Approximate values from a learned model for known or invented materials (not first-principles results):

ML-HSE06 with spin–orbit coupling run on GaSb/GaAs heterojunction (substrate: GaSb(001)) finished: estimated first layer's gap = 0.6 eV